## Zr2SiN (space group P4/nmm)
ML-r²SCAN results
modulus of rigidity (G): 75 GPa

## Bi3SbP4Se10 (space group Cmc21)
ML-r2SCAN+rVV10 results
modulus of rigidity (G): 13 GPa

## Pd2Th5O12 (space group P-42m)
ML-r²SCAN results
modulus of rigidity (G): 66 GPa

## potassium metaantimonate (space group Pm-3m)
ML-r2SCAN+rVV10 results
modulus of rigidity (G): 127 GPa